Sr3Co(OS)3 (space group P63/m), Sr vacancy migration, ion charge: 2, path: the easiest by ML-HSE06 on a learned potential's paths => activation energy for migration 0.99 eV
Li2In4AlAs3Se4 (space group C2) by ML-r2SCAN+rVV10 => effective hole mass 0.62 m₀
Co (0001)–Si-ended CoSi (111) (FeSi type) interface by ML-r2SCAN+rVV10 (remark: this method failed a lab check) => ideal work of separation (W_sep) 3.82 J m-2
NiRhGe2 (space group Pmm2) by ML-DFT-PBEsol => formation enthalpy -0.44 eV per atom